Surrogate-model predictions

With estimated HSE06, we obtain for the aluminum–vacancy complex (Al_Ge–V_Ge) in zinc-blende Si₀.₅Ge₀.₅ (ordered alloy phase) a pairing energy for E_F at the VBM (energy released on pairing) of 0.66 eV. Calculations on the barium–selenium complex (Ba_Zr–Se_O) in monoclinic ZrO₂ (P2₁/c, #14) with ML-estimated HSE06 yield a pairing energy for Ba_Zr²⁻ + Se_O⁰ -> (Ba_Zr-Se_O)²⁻ (energy released on pairing) of 0.55 eV. Calculations on the tellurium–vacancy complex (Te_O–V_Al) in alpha-Al₂O₃ (R3̄c, #167) with ML-HSE06 yield a pairing energy for Te_O⁺ + V_Al³⁻ -> (Te_O-V_Al)²⁻ (energy released on pairing) of 3.22 eV. With estimated HSE06, we obtain for Ga on Ge's site next to interstitial Cr in diamond-cubic Ge (Fd-3m) a pairing energy for Ga_Ge⁻ + Crᵢ⁺ -> (Ga_Ge-Crᵢ)⁰ (energy released on pairing) of 0.51 eV.